Estimates, from a fitted model

# ML-estimated fusion temperature [K]; ML-estimated volume per atom [Å³ per atom]; ML-estimated bulk modulus [gigapascals]; ML-estimated enthalpy of formation [eV/atom]
Li5Cd2: 575 19.07 23.1 -0.17
Fe6.65Ga0.35Cu: 1415 12.09 142 0.03
Na2Cr3F11: 1230 12.51 59 -3.03
Sc5Ge3: 2257 20.0 91 -0.96
Rb1.87Cs0.13TeBr6: 970 35.1 14.9 -1.17
K3BiCl6: 763 30.5 15.3 -1.73
Ru3V5: 2003 13.54 242 -0.29
niobium tribromide: 930 26.1 21.4 -1.12
Al50O2: 926 16.56 79 -0.17
Rb3CeI6: 875 49.2 11.2 -1.72
MnCo: 1772 11.82 168 -0.15
CdCu3 [Pmmn]: 1128 13.71 116 -0.02
Co0.57Cr1.43O3: 2325 10.20 210 -2.12
AlFe3I3Br9: 579 32.0 12.4 -0.80
NaBa2Ge5: 1122 27.4 35.4 -0.48
Sm2Mo3F24: 509 15.25 19.8 -2.96